Estimates, from a fitted model

For each compound: ML-estimated bulk modulus [GPa]; ML-estimated room-temperature thermal conductivity [W/(m K)]; ML-estimated shear modulus [GPa]; ML-estimated volume per atom [Å³ per atom]
FeCoO$_{2}$ (iron cobalt oxide) = 160 7.6 57 10.51
ZrHfTiPd intermetallic = 120 14 40.1 19.15
NiAs$_{6}$H$_{6}$O$_{13}$ = 27 1.8 15.5 12.49
Tl$_{2}$GaC$_{4}$N$_{4}$ = 18 1.8 9.0 20.2
YBi$_{2}$Ru$_{2}$ intermetallic = 100 10 37.4 21.6
Sc$_{0.81}$Sn$_{1.19}$O$_{3}$ (scandium tin oxide) = 100 2.9 45.9 13.60
FeBiN = 90 7.6 39.6 15.92
SrCd4Sb12 [Im-3] = 40 1.4 18.3 29.6
Sc$_{2}$S$_{9}$As$_{3}$ = 22 2.0 13.1 23.0
LiAg$_{3}$(NiO$_{3}$)$_{2}$ = 100 2.0 29.2 11.33
HoNi0.92Sb0.8O0.2 = 110 2.4 59 19.37
GdP2YGa8 = 76 14 42.5 19.14
CuF (copper fluoride) = 62 2.3 14.3 13.38
RbCr$_{2}$CsO$_{7}$ (rubidium chromium cesium oxide) [P2$_{1}$/c, monoclinic] = 18 1.1 8.8 18.75
V$_{5}$Mo$_{3}$ intermetallic = 210 59 61 14.36
CrRh$_{2}$O$_{6}$ (chromium rhodium oxide) [P2$_{1}$2$_{1}$2$_{1}$, orthorhombic] = 190 7.3 62 10.50
SrReF$_{9}$ (strontium rhenium fluoride) = 25 1.0 14.1 14.14
InAuO$_{3}$ (indium gold oxide) = 140 7.2 54 12.85
Cu$_{1.83}$Gd$_{0.17}$O (copper gadolinium oxide) = 110 1.8 25.4 13.23
SrSe$_{2}$O$_{5}$ [P2$_{1}$/c, monoclinic] = 34 1.6 17.4 16.03
IrAlTe$_{4}$ (iridium aluminum telluride) = 49 2.5 29.0 26.0
Sm1.8Ca0.2Ni1.93Cd = 69 14 27.8 21.1
Ba2MgC2O7 = 66 2.2 28.6 13.71
CuSiNi = 160 41 66 11.62